Rough figures, taken from calculations and perturbed at random

Within approximate HSE06, the Mg(Si)–C(Si) pair in β-trisilicon tetranitride is found to have a binding energy (positive if they attract) (C_Si(0) + Mg_Si(-2) → C_Si–Mg_Si(-2)) of -0.09 eV.
The O(C)–Ge(C) pair in cubic diamond (carbon) was studied in approximate HSE06, where its binding energy (positive if they attract) (between neutral defects) equals 2.82 eV.
Within approximate HSE06, the V(Hf)–F(O) pair in o-hafnium dioxide (space group Pca21) (remark: F_O–v_Hf can rearrange into a lower defect; v_Hf can rearrange into a lower defect) is found to have a binding energy (positive if they attract) (F_O(+1) + v_Hf(-2) → F_O–v_Hf(-1)) of 1.33 eV.
The Nb(Zr)–C(O) pair in monoclinic zirconium oxide was studied in approximate HSE06 (remark: the host may rearrange around C_O–Nb_Zr(+5); C_O–Nb_Zr(+5) may not be converged; the host may rearrange around C_O(+4)), where its binding energy (positive if they attract) (C_O(+4) + Nb_Zr(+1) → C_O–Nb_Zr(+5)) equals -0.08 eV.
Within approximate HSE06, the Sc(Ga)–As(N) pair in α-gallium(III) nitride is found to have a binding energy (positive if they attract) (between neutral defects) of 0.09 eV.
Within approximate HSE06, the H(i)–N(O) pair in C-type yttrium(III) oxide is found to have a binding energy (positive if they attract) (N_O(+3) + H_i(+1) → N_O–H_i(+4)) of -0.31 eV.
The H(i)–Ga(Zn) pair in indium gallium zinc oxide (space group P2/m) (ordered mixed crystal) was studied in approximate HSE06, where its binding energy (positive if they attract) (between neutral defects) equals -0.58 eV.
Ge on Si's site next to a vacancy of O in α-quartz SiO2 (space group P3221) was studied in approximate HSE06, where its binding energy (positive if they attract) (between neutral defects) equals 1.16 eV.